Predictions of a model fitted to DFT for materials that may not exist (not first-principles results).

## NiPdBi2 in P-3m1, (0001) surface
ML-RPBE results
RPBE ΔE_ads(*Cl): -0.57 eV

## InMoO4Br in #12
ML-r2SCAN meta-GGA results
static dielectric constant κ: 7.6

## HoScGa(210) slab in #62
ML-DFT (PBEsol) results
work function: 3.69 eV

## amorphous SiO2/HfO2 gate stack with 50% Ca–50% Sm oxide dipole layer
ML-r2SCAN meta-GGA results
remark: a learned potential made the glass; this method failed a lab check; the HfO2 is largely crystalline
shift in threshold voltage: -0.722 V

## cobalt(0001) on tantalum pentoxide (111) (B-type pentoxide type)
ML-r²SCAN+rVV10 with HSE06 band edges results
Ec − EF at the interface: 1.12 eV

## Pnma Sb2S3(100) on Fddd Sc2S3(001)
ML-r²SCAN+rVV10 with HSE06 band edges results
ΔEv (Sb2S3 relative to Sc2S3): -0.13 eV

## TlCoH2BP2O9 in #14
ML-r²SCAN+U results
shear elastic modulus: 24.2 GPa

## cubic strontium chloride (110)/trigonal silica(10-11) interface, lattice match 2
ML-r²SCAN+rVV10 with HSE06 band edges results
ΔEv (SrCl2 relative to SiO2): 1.00 eV